Surrogate-model predictions

Task: estimate the surrogate HSE06 result for the Si-Li pair (Si_Zn–Li_Ga) in ZnGaInO4 (P2/m) (an ordered alloy).
Answer: binding energy for p-type limit, EF = Ev (positive = bound) 0.16 eV

Task: estimate the ML-estimated HSE06 result for the Si-Cl pair (Si_Se–Cl_Se) in zincblende ZnSe (F-43m).
Answer: binding energy for Cl_Se^• + Si_Se^× ⇌ (Cl_Se-Si_Se)^• (positive = bound) 0.25 eV

Task: estimate the ML-predicted HSE06 result for the Be-S pair (Be_i–S_N) in wurtzite GaN (P63mc).
Answer: binding energy for S_N^• + Be_i^•• ⇌ (S_N-Be_i)^••• (positive = bound) -1.13 eV

Q: What does ML-HSE06 give for P on O's site next to interstitial N in monoclinic HfO2 (P21/c)?
A: The binding energy for Fermi level at the host's own trapped hole's level (positive = bound) is -3.23 eV.

Task: estimate the surrogate HSE06 result for Cd on Sn's site next to a vacancy of Sn in rutile SnO2 (P42/mnm).
Answer: binding energy for Cd_Sn^× + V_Sn^× ⇌ (Cd_Sn-V_Sn)^× (positive = bound) 2.05 eV

Task: estimate the ML-HSE06 result for Ag on Hf's site next to Sb on Si's site in HfSiO4 (I41/amd).
Answer: binding energy for neutral defects (positive = bound) 5.44 eV

Task: estimate the surrogate HSE06 result for Pt on Ge's site next to interstitial N in zinc-blende SiGe (F-43m) (an ordered alloy).
Answer: binding energy for Pt_Ge^× + N_i^• ⇌ (Pt_Ge-N_i)^• (positive = bound) 0.91 eV

Q: What does ML-predicted HSE06 give for the Zn-N pair (Zn_Zr–N_O) in monoclinic ZrO2 (P21/c)?
A: The binding energy for Fermi level at the host's own trapped hole's level (positive = bound) is 2.17 eV.

Q: What does surrogate HSE06 give for the F-O pair (F_i–O_P) in zincblende InP?
A: The binding energy for O_P^• + F_i′ ⇌ (O_P-F_i)^× (positive = bound) is 1.23 eV.

Q: What does ML-estimated HSE06 give for the Zn-Se pair (Zn_Ge–Se_Ge) in diamond-cubic Ge (Fd-3m)?
A: The binding energy for EF = Ev + Eg/2 (positive = bound) is 1.61 eV.

Q: What does estimated HSE06 give for the Y-Be pair (Y_La–Be_Al) in rhombohedral perovskite AlLaO3?
A: The binding energy for Be_Al^• + Y_La^× ⇌ (Be_Al-Y_La)^• (positive = bound) is 0.1 eV.

Task: estimate the surrogate HSE06 result for the vacancy-Lu pair (V_O–Lu_Sc) in cubic Sc2O3.
Answer: binding energy for Lu_Sc^× + V_O^• ⇌ (Lu_Sc-V_O)^• (positive = bound) 0 eV

Task: estimate the ML-predicted HSE06 result for the H-P pair (H_i–P_Zn) in zincblende ZnS (F-43m).
Answer: binding energy for P_Zn^× + H_i′ ⇌ (P_Zn-H_i)′ (positive = bound) 1.02 eV

Q: What does surrogate HSE06 give for the Co-As pair (Co_i–As_B) in cubic BAs?
A: The binding energy for As_B^•• + Co_i^• ⇌ (As_B-Co_i)^••• (positive = bound) is -1.1 eV.

Task: estimate the surrogate HSE06 result for the Co-C pair (Co_i–C_i) in diamond cubic Si (Fd-3m).
Answer: binding energy for EF = Ev + Eg/2 (positive = bound) 1.04 eV

Q: What does ML-predicted HSE06 give for the Cl-Br pair (Cl_Te–Br_Te) in zincblende CdTe (F-43m)?
A: The binding energy for Br_Te^• + Cl_Te^• ⇌ (Br_Te-Cl_Te)^•• (positive = bound) is -0.1 eV.